{"compound": "SiC", "space_group": "F-43m", "system": "B on C's site", "method": "ML-DFT-HSE06", "remark": "further charges may be stable", "ε(0/−1) − Ev [eV]": 0.68}
{"compound": "LiAsF6", "space_group": "R-3", "system": "Ge on As's site", "method": "ML-r²SCAN with HSE06 band edges", "remark": "further charges may be stable", "ε(0/−1) − Ev [eV]": 3.57}
{"compound": "K2TiO3", "space_group": "Cmcm", "system": "Nb on Ti's site", "method": "ML-DFT-HSE06", "remark": "further charges may be stable", "ε(0/−1) − Ev [eV]": 5.06}
{"compound": "BN", "space_group": "F-43m", "system": "Be on B's site", "method": "ML-DD-RSH-CAM", "remark": "further charges may be stable", "ε(0/−1) − Ev [eV]": 0.61}
{"compound": "YTiSbO6", "space_group": "P-31c", "system": "Zr on Y's site", "method": "ML-DFT-HSE06", "remark": "further charges may be stable", "ε(0/−1) − Ev [eV]": 4.39}
{"compound": "CaThSiO5", "space_group": "C2/c", "system": "O vacancy (VO)", "method": "ML-r²SCAN with HSE06 band edges", "remark": "further charges may be stable", "ε(0/−1) − Ev [eV]": 5.94}
{"compound": "CaCu3O4", "space_group": "P-31m", "system": "C on O's site", "method": "ML-r²SCAN with HSE06 band edges", "remark": "further charges may be stable", "ε(0/−1) − Ev [eV]": 1.80}
{"compound": "K2CaCr2O8·2H2O", "space_group": "P-1", "system": "Fe replacing K (FeK)", "method": "ML-DFT-HSE06", "remark": "further charges may be stable", "ε(0/−1) − Ev [eV]": 4.48}
{"compound": "Ce2ON2", "space_group": "Cmc21", "system": "N antisite on the O site (NO)", "method": "ML-DD-RSH-CAM", "remark": "further charges may be stable", "ε(0/−1) − Ev [eV]": 0.90}
{"compound": "Al4SbAs3", "space_group": "P-43m", "system": "Mg replacing Al (MgAl)", "method": "ML-DFT-HSE06", "remark": "further charges may be stable", "ε(0/−1) − Ev [eV]": 0.14}
{"compound": "AgGaSiS4", "space_group": "I-4", "system": "vanadium replacing Ga", "method": "ML-DD-RSH-CAM", "remark": "further charges may be stable", "ε(0/−1) − Ev [eV]": 2.58}
{"compound": "BaMg2O3", "space_group": "P-3m1", "system": "Al replacing Mg (AlMg)", "method": "ML-r²SCAN with HSE06 band edges", "remark": "further charges may be stable", "ε(0/−1) − Ev [eV]": 3.98}
{"compound": "NiIn5Nb6O24", "space_group": "P-1", "system": "O vacancy", "method": "ML-DD-RSH-CAM", "remark": "further charges may be stable", "ε(0/−1) − Ev [eV]": 2.93}
{"compound": "HgCd3Te4", "space_group": "P-4m2", "system": "Li replacing Cd (LiCd)", "method": "ML-r²SCAN+rVV10 with HSE06 band edges", "remark": "further charges may be stable", "ε(0/−1) − Ev [eV]": 0.03}
{"compound": "BaHI3O9", "space_group": "P21/c", "system": "K replacing Ba (KBa)", "method": "ML-r²SCAN with HSE06 band edges", "remark": "further charges may be stable", "ε(0/−1) − Ev [eV]": 1.07}
{"compound": "SrCaP2", "space_group": "P-62m", "system": "S replacing P (SP)", "method": "ML-r²SCAN+rVV10 with HSE06 band edges", "remark": "further charges may be stable", "ε(0/−1) − Ev [eV]": 0.32}
{"compound": "MgSi2B2O8", "space_group": "P-1", "system": "Si vacancy (VSi)", "method": "ML-r²SCAN with HSE06 band edges", "remark": "further charges may be stable", "ε(0/−1) − Ev [eV]": 2.44}
{"compound": "Tm2O3", "space_group": "Ia-3", "system": "Zr replacing Tm (ZrTm)", "method": "ML-DFT-HSE06", "remark": "further charges may be stable; 4f levels left out", "ε(0/−1) − Ev [eV]": 5.44}
{"compound": "FrRbAt2O6", "space_group": "Pm", "system": "Fr antisite on the At site (FrAt)", "method": "ML-DFT-HSE06", "remark": "further charges may be stable", "ε(0/−1) − Ev [eV]": 0.73}
{"compound": "CsBH4", "space_group": "P42/nmc", "system": "H vacancy (VH)", "method": "ML-r²SCAN with HSE06 band edges", "remark": "further charges may be stable", "ε(0/−1) − Ev [eV]": 6.07}
{"compound": "CsNaSi6As6", "space_group": "Pm", "system": "As on Si's site", "method": "ML-DD-RSH-CAM", "remark": "further charges may be stable", "ε(0/−1) − Ev [eV]": 1.41}
{"compound": "AlCaO3", "space_group": "P-31m", "system": "Cl replacing O (ClO)", "method": "ML-DD-RSH-CAM", "remark": "further charges may be stable", "ε(0/−1) − Ev [eV]": 4.19}
{"compound": "Ge(SeO3)2", "space_group": "Pa-3", "system": "interstitial H", "method": "ML-DFT-HSE06", "remark": "further charges may be stable", "ε(0/−1) − Ev [eV]": 4.15}
{"compound": "InPO4", "space_group": "Cmcm", "system": "vanadium replacing In", "method": "ML-DD-RSH-CAM", "remark": "further charges may be stable", "ε(0/−1) − Ev [eV]": 4.76}
{"compound": "Ba2In2O5", "space_group": "Ima2", "system": "interstitial O", "method": "ML-DFT-HSE06", "remark": "further charges may be stable", "ε(0/−1) − Ev [eV]": 0.73}
{"compound": "Ca2SiSe4", "space_group": "Pnma", "system": "Mn on Si's site", "method": "ML-r²SCAN+rVV10 with HSE06 band edges", "remark": "further charges may be stable", "ε(0/−1) − Ev [eV]": 1.41}
{"compound": "La2Hf2O5Te2", "space_group": "I4/mmm", "system": "Mg replacing La (MgLa)", "method": "ML-r²SCAN with HSE06 band edges", "remark": "further charges may be stable", "ε(0/−1) − Ev [eV]": 0.01}
{"compound": "AgMg2InS4", "space_group": "I-42m", "system": "Ag vacancy (VAg)", "method": "ML-r²SCAN with HSE06 band edges", "remark": "further charges may be stable", "ε(0/−1) − Ev [eV]": 0.60}
{"compound": "Cu2CdGeS4", "space_group": "Pmn21", "system": "Al replacing Ge (AlGe)", "method": "ML-DFT-HSE06", "remark": "further charges may be stable", "ε(0/−1) − Ev [eV]": 0.07}
{"compound": "TiAs4Se8", "space_group": "F-43m", "system": "Se antisite on the As site (SeAs)", "method": "ML-DD-RSH-CAM", "remark": "further charges may be stable", "ε(0/−1) − Ev [eV]": 0.72}
{"compound": "PrOF", "space_group": "R-3m", "system": "N on O's site", "method": "ML-r²SCAN with HSE06 band edges", "remark": "further charges may be stable; 4f levels left out", "ε(0/−1) − Ev [eV]": 2.26}
{"compound": "NaAsO3NH3", "space_group": "P-1", "system": "N interstitial (N_i)", "method": "ML-DFT-HSE06", "remark": "further charges may be stable", "ε(0/−1) − Ev [eV]": 3.33}